Output of a DFT surrogate for real and hypothetical materials (not calculations)

compound & space group & theory & F$_{vib}$ including zero-point energy at 298 K [meV/atom] \\
\hline
triclinic CsBiS$_2$ & P1 & ML-r²SCAN+rVV10 & -60 \\